Estimated by a model fitted to DFT

ML-predicted HSE06 predicts that Sn on Ge's site next to Zn on Ge's site in SiGe, ordered as zinc blende (the real alloy is random) (remark: shallow levels aren't counted) has a -1/-2 charge-state transition energy above the VBM of 0.15 eV. ML-HSE06 gives a complex of Ga substituting for Si and a N_i interstitial in 4H-SiC (remark: shallow levels aren't counted) a transition level above valence band (+1/0) of 0.53 eV. ML-estimated HSE06 predicts that the Al_Ge-Ni_i complex in rutile GeO2 (P42/mnm) (remark: shallow levels aren't counted) has a location of ε(0/-1) above the valence band edge of 3.5 eV. ML-estimated HSE06 gives Zr substituting for Zn paired with an extra, interstitial H atom in wurtzite ZnO (P63mc) (remark: shallow levels aren't counted) a thermodynamic +3/+1 level above the valence band of 2.26 eV. surrogate HSE06 gives a complex of I in place of one O atom and a Mn interstitial in cubic Y2O3 (remark: shallow levels aren't counted) a transition level for 0/-1 relative to the VBM of 4.88 eV. estimated HSE06 predicts that Nb replacing an Al atom next to P substituting for Al in wurtzite AlN (P63mc) (remark: shallow levels aren't counted) has a ε(-1/-2) above the valence band maximum of 4.88 eV. estimated HSE06 predicts that Ta replacing a Ti atom beside Al at a Sr site in tetragonal SrTiO3 (remark: shallow levels aren't counted) has a thermodynamic +2/+1 level above the valence band of 3.37 eV. estimated HSE06 predicts that Ge at a Zn site beside F in place of one S atom in zinc-blende ZnS (F-43m) (remark: shallow levels aren't counted) has a position of the +3/+1 level above the VBM of 0.78 eV.